A fitted model's guesses for materials that may not exist (not first-principles results):

K6PbMgY4S12 in P2/m, (310) facet by ML-r²SCAN → ionization potential 4.84 eV
Ir2PtSi in I4/mmm by ML-r²SCAN → E_f -0.34 eV per atom
TiFe/Si(110) by ML-r2SCAN with HSE06 band edges (remark: this method failed a lab check) → n-type Schottky barrier 0.35 eV
Cs2SrCdI6 in I4/m by ML-HSE06 with spin-orbit coupling where it matters → conduction-band effective mass 0.40 m0
In0.4375Ga0.5625As0.625P0.375/GaAs heterojunction, pseudomorphic on GaP(001) by ML-HSE06 + SOC (remark: this method failed a lab check) → conduction band step from In0.4375Ga0.5625As0.625P0.375 to GaAs 0.24 eV
CsHf2(SbO4)3 in R-3c by ML-r²SCAN → static dielectric constant κ 10.8
TlYS2 in R-3m, point defect H_{i} by an ML model of the study of a defect (r2SCAN+rVV10, against HSE06's band edges) (remark: further charges may be stable) → defect formation energy at mid-gap under the most favorable growth conditions 1.70 eV
Sm3Tl5 in Cmcm, (111) facet by ML-r²SCAN → work function φ 3.60 eV
FeTe2 in Pnnm, point defect Ca_{i}, Δμ at the growth limit of lowest defect ΔH_f by ML-r2SCAN with HSE06 band edges (remark: further charges may be stable) → formation energy for E_F in the middle of the band gap 4.09 eV
K3NaMg2Si2O8 in Pca2_1, point defect Sr_{K} by ML-HSE06 (remark: further charges may be stable) → donor level (+/0) above E_v 5.60 eV
Dy2Ru2GaSi3 in C2/m by ML-r²SCAN (remark: 4f levels left out) → estimated bandgap 0.00 eV
Fm-3m Au(111) on Pna21 MgGeN2(120) by ML-r2SCAN+rVV10 with HSE06 band edges (remark: this method failed a lab check) → n-type Schottky barrier 2.35 eV
Hf4TaN4 in I4/m, (100) facet by ML-r2SCAN+rVV10 → surface formation energy 2.68 J/m^2
MgBr2(0001)/CeO2(110) by ML-r2SCAN+rVV10 with HSE06 band edges → valence band step from CeO2 to MgBr2 -1.97 eV
Ho8Cr8SbAs3S24 in P-1 by ML-r²SCAN (remark: without LO-TO splitting) → highest Γ-point phonon frequency 366 cm⁻¹
Ti7Ge in Fm-3m by ML-r²SCAN → E_f -0.14 eV per atom
Ni14RhCu in Amm2 by ML-r²SCAN → plasma frequency ω_p 5.14 eV
Ga(010)/Ta2C(01−11) interface by ML-r2SCAN+rVV10 (remark: this method failed a lab check) → interface separation energy 2.70 J/m^2
Al0.65Si0.22Zr0.13O1.675 glass by ML-r2SCAN+rVV10 (remark: a learned potential made the glass) → elastic modulus 128 GPa
Sc6AuBi2 in P-62m by ML-r²SCAN → shear elastic modulus 39.8 GPa
I41md NbAs(103) on I4/mmm BaO2(001) by ML-r2SCAN+rVV10 with HSE06 band edges (remark: this method failed a lab check) → n-type Schottky barrier 2.61 eV
Sr4P2O(001)/InNbO4(11-1) by ML-r2SCAN+rVV10 with HSE06 band edges → valence band step from InNbO4 to Sr4P2O 3.23 eV
GeOsSe in Pmn2_1, (010) facet by ML-r²SCAN → ionization potential 5.04 eV
La6GaAg3Ir3Rh2 in P6_3mc by ML-r²SCAN → E_f -0.66 eV per atom